According to ML-r²SCAN+rVV10, monoclinic Cs<sub>2</sub>RbLu<sub>6</sub>Ag<sub>9</sub>Te<sub>15</sub> [C2/c, #15] (temp. 300 K) has a monoisotopic lattice thermal conductivity of 0.5 W/mK.
At the ML-r²SCAN+rVV10 level, orthorhombic Sr<sub>2</sub>CaAs<sub>2</sub> [Cmc2<sub>1</sub>, #36] (temp. 300 K) shows a monoisotopic lattice thermal conductivity of 1.7 W/mK.